Learned estimates of DFT results for materials that may not exist:

| formula | functional | remark | unrelaxed work of adhesion [J/m^2] |
|---|---|---|---|
| crystalline Mo3ScN4 on amorphous Al2O3 with 2 O/nm² between them | ML-DFT-r2SCAN | a learned potential made the glass | 2.79 |